Estimates, from a fitted model

Columns: ML-estimated enthalpy of formation [eV/at.]; ML-estimated Debye temperature Θ_D [K]; ML-estimated volume per atom [Å³ per atom]; ML-estimated total thermal conductivity [W/(m K)]
Ba3N2 is -0.67 164 27.6 1.12
BaBiBr5 is -1.50 132 34.4 0.296
CsNb(SiO3)3 is -2.99 459 15.16 2.19
KV3O8 is -2.41 380 13.60 2.21
Cd3HgBr7 is -0.94 128 29.9 0.56
CeOs2 is -0.26 192 18.58 8.4
NCO2 is -0.22 185 14.46 2.95
Nb5Bi3 is -0.09 201 21.3 4.33